Compound & Symmetry & Functional & Conduction-band effective mass parallel to the ab plane [mₑ] \\
\hline
potassium vanadium oxide (KV$_{3}$O$_{8}$) & P$\bar{3}$m1, no. 164 & ML-r²SCAN & 1.03 \\